| Compound | Symmetry | Case | Method | Remark | Result |
|---|---|---|---|---|---|
| orthorhombic Y4Tm3ScN8 | Pbca | - | ML-r2SCAN | 4f levels left out | r²SCAN bandgap excluding SOC 0.43 eV |
| orthorhombic Ga(SO4)F | C222 | - | ML-r2SCAN+U | - | maximum longitudinal phonon frequency at the Gamma point 1300 1/cm |
| Au2IrO3 | Pm | (010) surface | ML-r2SCAN | - | isotropic part of the surface stress tensor (positive for tension) 1.09 N/m |
| tetragonal Ca5Mn4Al10Cu6 | I4/mmm | - | ML-r2SCAN | - | density of electronic states at εF 0.415 per eV per atom |